Estimated by a model fitted to DFT

[surrogate r²SCAN+rVV10] Fm-3m Pt(100) on I-42d MgSiAs2(110) (remark: this method failed a lab check: work of separation): work per unit area to separate the interface into two free surfaces = 3.55 J m-2
[surrogate r²SCAN+rVV10] Pmmn TaNi3(001) on F-43m AlP(110) (remark: this method failed a lab check: work of separation): work per unit area to separate the interface into two free surfaces = 2.65 J m-2
[surrogate r²SCAN+rVV10] interface between Pb(111) and MoB(112) (remark: this method has passed no lab check, and failed one on pairs that react): reversible work per unit area to separate the interface into two free surfaces = 1.73 J m-2
[surrogate r²SCAN+rVV10] cubic HfN(100) with a hexagonal Hf(0001) overlayer: work per unit area to separate the interface into two free surfaces = 2.94 J m-2
[surrogate r²SCAN+rVV10] tetragonal FeNi(101) with a cubic LaPd3(100) overlayer: work per unit area to separate the interface into two free surfaces = 3.34 J m-2
[surrogate r²SCAN+rVV10] R-3m PdCoO2(0001) on Pbcn FeAl3Si2(110): work per unit area to separate the interface into two free surfaces = 5.13 J m-2
[surrogate r²SCAN+rVV10] hexagonal MoS2(0001) with a trigonal ZrSe2(0001) overlayer: work per unit area to separate the interface into two free surfaces = 0.3 J m-2
[surrogate r²SCAN+rVV10] cubic LaMg2(111) with a hexagonal Zr(10-10) overlayer: work per unit area to separate the interface into two free surfaces = 2.46 J m-2
[surrogate r²SCAN+rVV10] cubic PdCu3(111) with a cubic LaB6(111) overlayer: work per unit area to separate the interface into two free surfaces = 2.27 J m-2
[surrogate r²SCAN+rVV10] cubic LaSb(100) with an orthorhombic HfSi(001) overlayer: work per unit area to separate the interface into two free surfaces = 1.35 J m-2
[surrogate r²SCAN+rVV10] R-3c Al2O3(11-23) on P63mc GaN(10-10): work per unit area to separate the interface into two free surfaces = 1.86 J m-2
[surrogate r²SCAN+rVV10] Cmcm YGe3(010) on Pm-3m KMgF3(100) (remark: this method failed a lab check: work of separation): work per unit area to separate the interface into two free surfaces = 1.06 J m-2
[surrogate r²SCAN+rVV10] cubic LaCd(111) with a hexagonal Be(0001) overlayer: work per unit area to separate the interface into two free surfaces = 2.32 J m-2
[surrogate r²SCAN+rVV10] I4/mcm Mo2B(001) on F-43m GaSb(110) (remark: this method failed a lab check: work of separation): work per unit area to separate the interface into two free surfaces = 2.7 J m-2
[surrogate r²SCAN+rVV10] rhombohedral AlF3(11-20) with an orthorhombic CoB(110) overlayer (remark: this method failed a lab check: work of separation): work per unit area to separate the interface into two free surfaces = 0.65 J m-2
[surrogate r²SCAN+rVV10] interface between Sb(0001) and Si-ended La2SiO5(010) (remark: this method failed a lab check: a work of adhesion's change between two substrates): reversible work per unit area to separate the interface into two free surfaces = 0.32 J m-2